At the ML-r²SCAN with HSE06's shift level, amorphous Sc74Zn26 oxide (remark: a learned potential made the glass; this method failed a lab check) shows an estimated Tauc gap of 4.9 eV. At the ML model of a dielectric-dependent hybrid + spin-orbit coupling level, the interface of β-Al0.5In0.25Ga1.25O3 with β-Al1.5In0.25Ga0.25O3, pseudomorphic on β-Al0.75Ga1.25O3(001) (remark: this method failed a lab check) shows a band offset VBM(β-Al0.5In0.25Ga1.25O3) − VBM(β-Al1.5In0.25Ga0.25O3) of 0.4 eV. According to ML-r²SCAN+U, strontium hexahydroxocuprate(II) (Sr2Cu(OH)6) in P21/c has an estimated VBM–CBM gap of 2.7 eV. According to ML-r²SCAN+rVV10, Rh3Bi2 in C2/m has a bulk modulus B of 132 GPa. According to ML-r2SCAN, LaRh2 on CdTe(001) has a specific interfacial energy of -0.2 J/m2. At the ML-PBEsol level, LiTiMn7O16 in P-43m shows a formation energy from the elements of -1.8 eV/atom. At the ML-r2SCAN level, Zr4C2S in P1 shows a bulk modulus B of 157 GPa. According to ML-r2SCAN, Zr4CuMoPd2 in P63/mmc has an estimated VBM–CBM gap of 0.0 eV. At the ML-r²SCAN+D3 level, non-crystalline Sb–S (31 at.% Sb and 69 at.% S) (remark: a learned potential made the glass) shows an estimated bandgap without tail states of 1.4 eV. According to ML-r²SCAN and r²SCAN+rVV10, Zn3Ga4Se6S3 in C2 has a static k value of 9. According to ML-r2SCAN, the (1 0 0) CaV2Cl4F surface in Pmmn has a specific surface energy of 0.3 J/m2. At the ML-r2SCAN level, Y3NiGa5 in P-62m shows an electron-phonon resistivity at 300 K of 34 μΩ cm. According to ML-r²SCAN+rVV10, a dilute Ti solute in antimony (Sb) in R-3m has an E_sol relative to the pure solute element of 0.7 eV. At the ML-r2SCAN level, Ba3Pd2Ge4 in C2/m shows a plasma frequency of 2.9 eV. According to ML-r2SCAN, ordered Al0.5In3.5Si7Ni in P2/m (remark: without LO-TO splitting) has a maximum zone-center phonon frequency (no LO-TO splitting) of 449 cm-1. At the ML-r²SCAN+rVV10 level, non-crystalline Al-Si-B-O-N (cation ratio Al:Si:B = 60:32:8, N/(N+O) = 0.11) (remark: a learned potential made the glass) shows a per-atom formation energy of -2.8 eV/atom.